Estimates for ideal, clean interfaces

formula; functional; remark; ideal work of separation [J m-2]
NbB(001)/Zr3AlN(021) stack; ML-estimated r2SCAN+rVV10; -; 4.35
PbS(110)/CaS(100) stack; ML-estimated r2SCAN+rVV10; -; 0.55
PtSn(10-11)/PbTe(111) stack; ML-estimated r2SCAN+rVV10; this method failed a lab check: work of separation; 1.1
RuO2(110)/ZrRu(110) stack; ML-estimated r2SCAN+rVV10; -; 4.41